Output of a DFT surrogate for materials that may not exist

Calculations on RaBaSeO$_{4}$ in Pnma, #62 with ML-r²SCAN yield a shear modulus of 25.3 GPa.